Estimated by a model fitted to DFT

wurtzite ZnO, complex of a Be_Zn substitution and an extra, interstitial zinc atom
functional: ML-estimated HSE06
binding energy (positive if they attract) (Fermi level at the conduction band's bottom): 0.86 eV

HfO2 in Pca21, substitutional La on the Hf site paired with the Cd_Hf substitutional defect at nearest-neighbour distance
functional: ML-HSE06
association energy for Cd_Hf(0) + La_Hf(0) → Cd_Hf–La_Hf(0): 0.9 eV

cubic BAs, F_As-I_As complex
functional: surrogate HSE06
neutral binding energy: 2.16 eV

fluorite CeO2, Al on Ce's site next to interstitial C
functional: ML-HSE06
remark: shallow levels aren't counted
thermodynamic -2/-3 level above the valence band: 3.38 eV

wurtzite AlN, single Mn atom replacing Al immediately neighbouring one Zn atom in place of a host Al atom
functional: ML-predicted HSE06
remark: shallow levels aren't counted
thermodynamic 0/-1 level above the valence band: 1.85 eV

wurtzite GaN in P63mc, nearest-neighbour configuration of interstitial N and substitutional Sr on the Ga site
functional: ML-estimated HSE06
binding energy (positive if they attract) (Sr_Ga(-1) + N_i(+1) → Sr_Ga–N_i(0)): 0.8 eV

ZnSe in F-43m, Mn_Zn–V_Zn pair [-2], zinc-blende
functional: ML-estimated r2SCAN
long-range migration barrier: 1.38 eV

monoclinic ZrO2 in P21/c, substitutional As on the Zr sublattice paired with La at a Zr site
functional: surrogate HSE06
remark: shallow levels aren't counted
transition level for -2/-4 relative to the VBM: 4.77 eV

beta-Si3N4, 1NN complex of Li at a site normally held by Si with a single Si vacancy
functional: surrogate HSE06
binding energy (positive if they attract) (between neutral defects): 2.22 eV

α-quartz SiO2, complex of a single Zn atom replacing Si and a vacant O site at nearest-neighbour separation
functional: ML-estimated HSE06
remark: shallow levels aren't counted
+2/+1 charge-state transition energy above the VBM: 0.19 eV

alpha-Al2O3 in R-3c, Li on the Al sublattice directly beside F on the O sublattice
functional: ML-HSE06
remark: shallow levels aren't counted
thermodynamic charge transition level (0/-1) from the valence band: 1.14 eV

zinc-blende GaAs in F-43m, Sn in place of one Ga atom beside Se replacing an As atom
functional: ML-predicted HSE06
binding energy in the neutral charge state: 0.16 eV

hafnon, HfSiO4, vacant O site with the W_Si substitutional defect as its nearest neighbour
functional: ML-HSE06
remark: shallow levels aren't counted
transition level below conduction band (+2/+1): 3.64 eV

4H-SiC, Si on C's site next to a vacancy of Si
functional: ML-HSE06
reaction energy gain for Si_C(+1) + v_Si(0) + 2 h⁺ → Si_C–v_Si(+3): 3.55 eV

rutile SnO2, N occupying one O site directly beside one C atom in place of a host O atom
functional: estimated HSE06
binding energy when E_F lies at the conduction band's bottom: 1.62 eV

2H-MoS2, F substituting for S in the first coordination shell of Na occupying one Mo site
functional: ML-HSE06
remark: shallow levels aren't counted
transition level above valence band (0/-1): 0.36 eV

HfZrO4 in Pc, Lu_Hf-Ta_Hf complex, an ordered alloy
functional: surrogate HSE06
remark: shallow levels aren't counted
thermodynamic -1/-4 level above the valence band: 5.23 eV

diamond (C), As in place of one C atom paired with interstitial F
functional: ML-HSE06
binding energy at E_F = mid-gap: 0.89 eV

silicon, complex of a Mn atom at an interstitial site and a Si_i interstitial
functional: estimated HSE06
remark: shallow levels aren't counted
ε(+1/0) − E_V: 0.91 eV

zinc-blende AlAs, substitutional Mn on the Al sublattice paired with a V_Al vacancy
functional: ML-estimated HSE06
binding energy for Mn_Al(+1) + v_Al(0) → Mn_Al–v_Al(+1): 0.35 eV

Ga2O3, Co_i in charge state +2, β-phase
functional: ML-estimated HSE06
hopping barrier for long-range diffusion: 0.37 eV

In2O3, -1 state of the Nb_In–V_In complex, bixbyite
functional: ML-estimated r2SCAN
kinetic barrier to long-range diffusion: 3.1 eV

germanium, 1NN complex of Ru at a site normally held by Ge with Te at a site normally held by Ge
functional: surrogate HSE06
fixed-charge binding energy (q = +1): 0.74 eV

zinc-blende InP, Li at an In site next to substitutional N on the P sublattice
functional: ML-HSE06
binding energy at E_F = the conduction band's bottom: 0.32 eV